Estimates for ideal, clean interfaces

Crystal, Functional, Remark, Work of separation [J/m²]
Pd(001) on Y-ended YB2(11−21) (aluminium diboride structure), surrogate r2SCAN+rVV10, "this method has passed no lab check, and failed one on pairs that react", 3.67
TaB2(10-11)/NbRh3(110) junction, surrogate r2SCAN+rVV10, -, 4.2
P4/mmm CuAu(110) on I4/m Ti5Se4(110), surrogate r2SCAN+rVV10, -, 1.42
MoP2(010)/BeO(10-10) junction, surrogate r2SCAN+rVV10, this method failed a lab check: work of separation, 0.33
HfB2(11-20)/tetragonal MoO2(001) junction, surrogate r2SCAN+rVV10, -, 3.04
YAg(110)/PdCoO2(01-12) junction, surrogate r2SCAN+rVV10, -, 3.23
Ga(100)/TiAl3(001) junction, surrogate r2SCAN+rVV10, -, 2.94
GaP(110)/BaS(100) junction, surrogate r2SCAN+rVV10, -, 0.42
Fm-3m Al(110) on Fm-3m K2SnCl6(100), surrogate r2SCAN+rVV10, this method failed a lab check: work of separation, 0.32
TiAl3(112)/Ti(10-11) junction, surrogate r2SCAN+rVV10, -, 3.73
Rh(110)/Ti3Al(0001) junction, surrogate r2SCAN+rVV10, -, 5.74
Ta5Si3(110)/MgCu2(100) junction, surrogate r2SCAN+rVV10, -, 3.65
Pd2Si(10-10)/NbSb2(001) junction, surrogate r2SCAN+rVV10, -, 2.96
Cu3Sn(001)/Si(111) junction, surrogate r2SCAN+rVV10, this method failed a lab check: work of separation, 2.04
R-3c FeBO3(10-11) on P63/mmc MoS2(0001), surrogate r2SCAN+rVV10, -, 0.35
TiRu(100)/monoclinic HfZrO4(001) [ferroelectric hafnia (100)] junction, surrogate r2SCAN+rVV10, this method failed a lab check: work of separation, 2.61